Neural-network predictions for materials that may not exist (not first-principles results).

ML-r2SCAN with HSE06 band edges gives V on β-Ga2O3(010) (remark: this method failed a lab check) an electron barrier of 0.16 eV. ML-r2SCAN+rVV10 with HSE06 band edges gives TaO2 (110) deposited on KNdTe2 (10-11), lattice match 4 (remark: this method failed a lab check; 4f levels left out) an electron barrier of 0.51 eV. ML-DD-RSH-CAM predicts that Ba vacancy in KBaScGe2O7 (space group P21/c) (remark: further charges may be stable) has a transition level above valence band (0/-1) of 2.25 eV. ML-r2SCAN with HSE06 band edges gives As on O's site in Sr2MgGe2O7 (space group P-421m) (remark: further charges may be stable) a transition level above valence band (0/-1) of 3.23 eV. ML-r2SCAN+rVV10 gives the (116) face of Si2BiAs (space group I-42d) a surface energy of 0.63 J/m². an ML model of a dielectric-dependent hybrid + spin-orbit coupling gives Ba0.5Sr0.5ZrO3/PbTi0.5Ge0.5O3 on Ba0.5Ca0.5HfO3(001) (remark: this method failed a lab check) a hole barrier from the first layer into the second of -1.32 eV. ML-r2SCAN gives NdCu2BiO5 (space group P42/m) (at 300 K) an isotopically pure lattice thermal conductivity of 4.4 W/(m K). ML-HSE06 gives C14H15N3S (space group P-1) an estimated band gap of 3.54 eV. ML-r2SCAN+rVV10 with HSE06 band edges gives InS (010) on a NaCl (110) substrate, lattice match 3 a valence offset (film less substrate) of 2.56 eV. ML-r2SCAN with HSE06 band edges predicts that an ErS contact to β-Ga2O3 (-201) (remark: this method failed a lab check; 4f levels left out) has an electron barrier of -0.25 eV. ML-r2SCAN+rVV10 with HSE06 band edges gives Pnma Ni2Si(100) on P-421m BaS3(001) (remark: this method failed a lab check) an electron barrier of 0.96 eV. ML-r2SCAN gives PrOS (space group Cmce) (remark: 4f levels left out) an estimated band gap of 1.72 eV. ML-PBEsol gives Zr10Sc6Bi (space group Pnma) a resistivity at 300 K of 205 μΩ cm. ML-r2SCAN with HSE06's shift gives Zr16.6La12.9Hf7.4O54.2N8.8 glass (remark: a learned potential made the glass; this method failed a lab check) an estimated Tauc gap of 3.86 eV. ML-r2SCAN+rVV10 gives Ti2InN (0001) grown on Zr3GeO8 (101) (remark: this method failed a lab check) a work of separation of 2.84 J/m². ML-r2SCAN+rVV10 predicts that amorphous As40Sb17Ga15Se28 (remark: a learned potential made the glass) has a density of 5.13 g/cm³. ML-r2SCAN+rVV10 with HSE06 band edges predicts that vanadium on the Mg site in La6MgGe2Se14 (space group P3) (remark: further charges may be stable) has a transition level above valence band (0/-1) of 1.89 eV. ML-r2SCAN predicts that CaZnIn (space group P-62m) has a bulk modulus of 49.2 GPa. ML-r2SCAN predicts that the a-SiO2/a-HfO2 heterostructure with a ternary oxide interlayer of 75 cation% Ag and 25 cation% Ca (remark: a learned potential made the glass; this method failed a lab check; the HfO2 is largely crystalline) has a threshold shift of -0.977 V. ML-r2SCAN gives a Mo3Si contact to SiGe (001) an interface energy of 1.48 J/m². ML-r2SCAN gives amorphous Ga8Ge12S6Te74 (remark: a learned potential made the glass) a static dielectric constant of 27.6. ML-HSE06 + spin-orbit coupling gives the interface of In0.8125Ga0.1875As0.5625P0.4375 with Al0.8125In0.1875As, (001) orientation, at the in-plane lattice constant of In0.625Al0.375As (remark: this method failed a lab check) a hole barrier from the first layer into the second of 0.13 eV. an ML model of a learned potential gives Si22.9Al15.9O44.7N16.5 glass a density of 2.70 g/cm³. ML-r2SCAN+rVV10 gives monolayer ZrS3 contacted by Pb (100) a unrelaxed work of separation of 0.36 J/m².